Values estimated by a neural network for materials that may not exist (not first-principles results).

| Compound | Space group | Functional | Largest thin-film piezoelectric coefficient e31,f [C m⁻²] |
|---|---|---|---|
| LiH2VO4 | Pna21 | ML-DFT (r2SCAN) | 0.253 |
| magnesium manganese telluride Mg3MnTe4 | Pmn21 | ML-r2SCAN+rVV10 and r2SCAN | 0.217 |